Crystal & Symmetry & Case & Method & Remark & Result \\
\hline
CsHgF3 & Pm-3m & F migration by the vacancy mechanism, charge: -1, path: the easiest & ML-r²SCAN on a learned potential's paths & - & migration barrier Em 0.3 eV \\
amorphous Al42Hf38Zr20 oxide & - & - & ML-r²SCAN+rVV10 & a learned potential made the glass & elastic modulus (E) 150 GPa \\
rhombohedral Ra4ZrO6 & R-3c & - & ML-DFT (r2SCAN) & - & average lattice thermal conductivity κL at 300 K without isotope scattering (Boltzmann transport equation, r2SCAN) 1.7 W/(m·K) \\
zirconium silicon selenide (001) [P4/nmm] on top of PtAl(110) [P213], lattice match 2 & - & - & ML-r²SCAN+rVV10 & this method failed a lab check & work of separation W_sep 1.0 J/m2 \\